Estimates, from a fitted model

ML-estimated Debye temperature [K]:
ZrTaNb: 195
Pt2F6: 204
Ni6Mo6Si: 476
Ca0.5Zn0.5MoO4: 352
ZrAl4B2: 621
Sr4Ru3TaO12: 397
NaBiGe2O6: 344
LaTa4Bi12: 173